Surrogate-model predictions

compound; symmetry; system; method; remark; result
Si2N2O; Cmc21; O on N's site next to interstitial vanadium (V, which isn't a vacancy); ML-estimated DFT-HSE06; shallow levels aren't counted; double donor level (2+/+) above Ev 2.4 eV
zinc-blende BAs; -; Cl substitutional on As next to an As vacancy defect (ClAs–VAs); ML-DFT-HSE06; shallow levels aren't counted; acceptor level (0/-) above Ev 1.6 eV
low quartz (SiO2); -; Se substitutional on O next to a Zr substitutional on Si (SeO–ZrSi); ML-estimated DFT-HSE06; shallow levels aren't counted; triple donor level (3+/2+) above Ev 0.7 eV
monoclinic HfO2; P21/c; Ca on Hf's site next to Ca on Hf's site; estimated DFT-HSE06; shallow levels aren't counted; double acceptor level (-/2-) above Ev 1.1 eV
TiO2; I41/amd; F migration by the vacancy mechanism, anatase, on O's site, paired with a vacancy of O, charge +3; estimated DFT-r2SCAN; -; migration barrier 1.35 eV
4H-SiC; -; Ag substitutional on Si next to a Re substitutional on C (AgSi–ReC); ML-estimated DFT-HSE06; -; binding energy of the complex (> 0 is attractive) for Ag_Si (q = -1) + Re_C (q = +3) -> (Ag_Si–Re_C) (q = +2) 2.97 eV
hexagonal BeO; P63mc; interstitial Fe (Fe_i) diffusion, wurtzite, q = +3; ML-estimated DFT-r2SCAN; -; migration barrier 1.89 eV
CuAu-I ordered InGaAs2; P-4m2; Ca substitutional on In next to a Li substitutional on In (CaIn–LiIn), long-range-ordered alloy; estimated DFT-HSE06; shallow levels aren't counted; double acceptor level (-/2-) above Ev 0.35 eV
rutile SnO2; -; La substitutional on Sn next to a Mg substitutional on Sn (LaSn–MgSn); ML-estimated DFT-HSE06; shallow levels aren't counted; triple acceptor level (2-/3-) above Ev 2.2 eV
2H-AlN; -; I substitutional on N next to H at an interstitial site (I_N–H_i); surrogate DFT-HSE06; shallow levels aren't counted; transition level (3+/+) above Ev 1.96 eV
diamond-cubic Ge; Fd-3m; substitutional S next to substitutional Te (SGe–TeGe); ML-estimated DFT-HSE06; -; binding energy of the complex (> 0 is attractive) for S_Ge (q = 0) + Te_Ge (q = +2) -> (S_Ge–Te_Ge) (q = +2) 1.47 eV
Si-I; -; substitutional Na next to substitutional Te (NaSi–TeSi); surrogate DFT-HSE06; shallow levels aren't counted; donor level (+/0) above Ev 0.82 eV